Machine-learning estimates, not calculations

Calculations on a scandium vacancy next to carbon replacing oxygen in cubic Sc2O3 (Ia-3) with ML-estimated HSE06 (remark: shallow levels aren't counted) yield a charge-state transition level (3+/+) referenced to the VBM of 2.41 eV. Calculations on an interstitial hydrogen atom next to bromine replacing oxygen in monoclinic HfO2 (P21/c) with ML-estimated HSE06 (remark: shallow levels aren't counted) yield a charge-state transition level (2+/0) referenced to the VBM of 3.78 eV. Calculations on an interstitial fluorine atom next to an interstitial cobalt atom in hexagonal BN with ML-estimated HSE06 (remark: shallow levels aren't counted) yield a charge-state transition level (+/0) referenced to the VBM of 2.54 eV. With surrogate HSE06, we obtain for an interstitial fluorine atom next to boron replacing silicon in 4H-SiC (remark: shallow levels aren't counted) a charge-state transition level (0/2-) referenced to the VBM of 2.16 eV. Calculations on Ag on Si's site next to Sb on Si's site in diamond cubic Si (Fd-3m) with ML-estimated HSE06 (remark: shallow levels aren't counted) yield a charge-state transition level (0/-) referenced to the VBM of 0.79 eV. Calculations on B on Zr's site next to Mg on Zr's site in HfZrO4 (Pc) (an ordered alloy) with ML-predicted HSE06 (remark: shallow levels aren't counted) yield a charge-state transition level (0/-) referenced to the VBM of 1.29 eV. Calculations on oxygen replacing nitrogen next to bromine replacing nitrogen in β-Si3N4 with surrogate HSE06 (remark: shallow levels aren't counted) yield a charge-state transition level (-/3-) referenced to the VBM of 5.08 eV. Calculations on sulfur replacing oxygen next to chlorine replacing oxygen in bixbyite In2O3 with ML-estimated HSE06 (remark: shallow levels aren't counted) yield a charge-state transition level (5+/3+) referenced to the VBM of 0.56 eV. With ML-estimated HSE06, we obtain for Mo on W's site next to interstitial Cu in 2H-WS2 (P63/mmc) (remark: shallow levels aren't counted) a charge-state transition level (+/0) referenced to the VBM of 1.25 eV. Calculations on an interstitial fluorine atom next to substitutional aluminum in diamond (C) with surrogate HSE06 (remark: shallow levels aren't counted) yield a charge-state transition level (0/-) referenced to the VBM of 1.68 eV. With estimated HSE06, we obtain for an interstitial manganese atom next to an oxygen vacancy in rutile GeO2 (remark: shallow levels aren't counted) a charge-state transition level (3+/2+) referenced to the VBM of 1.65 eV. Calculations on Sc on Al's site next to Ta on Al's site in wurtzite AlN (P63mc) with ML-estimated HSE06 (remark: shallow levels aren't counted) yield a charge-state transition level (-/2-) referenced to the VBM of 5.46 eV. With ML-HSE06, we obtain for an interstitial chromium atom next to chlorine replacing oxygen in cuprite (Cu2O) (remark: shallow levels aren't counted) a charge-state transition level (+/0) referenced to the VBM of 1.28 eV. With estimated HSE06, we obtain for Ti on Zr's site next to interstitial Co in monoclinic ZrO2 (P21/c) (remark: shallow levels aren't counted) a charge-state transition level (0/-) referenced to the VBM of 4.14 eV. With ML-predicted HSE06, we obtain for tantalum replacing cerium next to scandium replacing cerium in ceria (CeO2) (remark: shallow levels aren't counted) a charge-state transition level (2+/0) referenced to the VBM of 0.79 eV. Calculations on Sr on Al's site next to a vacancy of O in alpha-Al2O3 (R-3c) with estimated HSE06 (remark: shallow levels aren't counted) yield a charge-state transition level (0/-) referenced to the VBM of 5.1 eV. Calculations on titanium replacing tungsten next to molybdenum replacing tungsten in 2H-WSe2 (P63/mmc) with ML-HSE06 (remark: shallow levels aren't counted) yield a charge-state transition level (0/-) referenced to the VBM of 0.22 eV. With surrogate HSE06, we obtain for interstitial Cu next to interstitial Ni in 2H-MoS2 (P63/mmc) (remark: shallow levels aren't counted) a charge-state transition level (0/-) referenced to the VBM of 1.37 eV. With surrogate HSE06, we obtain for selenium replacing oxygen next to sodium replacing tin in rutile SnO2 (P42/mnm) (remark: shallow levels aren't counted) a charge-state transition level (3+/2+) referenced to the VBM of 1.04 eV. With ML-HSE06, we obtain for an interstitial potassium atom next to an interstitial iron atom in hexagonal GaN (remark: shallow levels aren't counted) a charge-state transition level (2+/+) referenced to the VBM of 2.17 eV. With surrogate HSE06, we obtain for an interstitial manganese atom next to a native gallium interstitial in β-Ga2O3 (C2/m) (remark: shallow levels aren't counted) a charge-state transition level (4+/3+) referenced to the VBM of 2.45 eV. Calculations on an interstitial chlorine atom next to a fluorine vacancy in CaF2 (Fm-3m) with estimated HSE06 (remark: shallow levels aren't counted) yield a charge-state transition level (+/0) referenced to the VBM of 3.5 eV.